Neural-network predictions

At the ML-r²SCAN level, Be2Ru in No. 164 shows an elastic constant C12 of 126 GPa. According to ML-r²SCAN, NiAgIn4 in No. 123 has an elastic constant C12 of 48 GPa. According to ML-r²SCAN, Ti2Rh3Ge in No. 166 has an elastic constant C12 of 119 GPa. According to ML-r²SCAN, CaSn2S3 in No. 146 has an elastic constant C12 of 22 GPa. According to ML-r²SCAN, CaTlZn2F9 in I41md has an elastic constant C12 of 41 GPa. According to ML-r²SCAN, La6RhGa2 in No. 189 has an elastic constant C12 of 34 GPa. According to ML-r²SCAN, ZrZn2Rh4In in No. 123 has an elastic constant C12 of 115 GPa. At the ML-r²SCAN level, Sc5Cu4Ga in No. 123 shows an elastic constant C12 of 71 GPa. According to ML-r²SCAN, Sr3Pd4Sn4 in No. 12 has an elastic constant C12 of 44 GPa. At the ML-r²SCAN level, ScPd2Fe2 in No. 139 shows an elastic constant C12 of 124 GPa. At the ML-r²SCAN level, La2SrRh3Ga4 in No. 115 shows an elastic constant C12 of 65 GPa. At the ML-r²SCAN+rVV10 level, NaLiMgSiTe4 in No. 82 shows an elastic constant C12 of 19 GPa. According to ML-r²SCAN, Mg3AsN in No. 127 has an elastic constant C12 of 47 GPa. At the ML-r²SCAN level, La3Co2Pt in No. 90 shows an elastic constant C12 of 49 GPa. At the ML-r²SCAN level, ZnRu2Pt in No. 160 shows an elastic constant C12 of 167 GPa. At the ML-r²SCAN level, Cu2V3AsS8 in No. 166 shows an elastic constant C12 of 68 GPa. At the ML-r²SCAN level, BaAg3Ga in No. 42 shows an elastic constant C12 of 36 GPa. According to ML-r²SCAN, InCu8Ni8Pd7Au8 in No. 10 has an elastic constant C12 of 148 GPa. At the ML-r²SCAN level, LaPt4Ga2Sn in No. 166 shows an elastic constant C12 of 127 GPa. According to ML-r²SCAN, SrAg2Al10 in No. 69 has an elastic constant C12 of 52 GPa. At the ML-r²SCAN level, CaPd2Ag in No. 194 shows an elastic constant C12 of 76 GPa. At the ML-r²SCAN+rVV10 level, HfNbSe4 in C2/m shows an elastic constant C12 of 13 GPa. According to ML-r²SCAN, AuNi5Al4 in No. 123 has an elastic constant C12 of 161 GPa. At the ML-r²SCAN level, La5GaSn2 in I4/mcm shows an elastic constant C12 of 31 GPa. At the ML-r²SCAN level, Pr4O4(VO4)Cl in No. 31 shows an elastic constant C12 of 69 GPa. At the ML-r²SCAN level, Y3Pt4U4 in No. 71 shows an elastic constant C12 of 76 GPa. At the ML-r²SCAN+rVV10 level, RaSrMg4N4 in No. 2 shows an elastic constant C12 of 55 GPa. According to ML-r²SCAN+rVV10, Cu3Se4 in No. 12 has an elastic constant C12 of 46 GPa. At the ML-r²SCAN level, ScPd4Fe5 in I-43m shows an elastic constant C12 of 138 GPa. At the ML-r²SCAN level, CaPd2Cl8 in No. 160 shows an elastic constant C12 of 14 GPa. At the ML-r²SCAN level, SrMg2Zn in No. 63 shows an elastic constant C12 of 22 GPa. At the ML-r²SCAN level, YNi3Si2 in P63/mmc shows an elastic constant C12 of 127 GPa.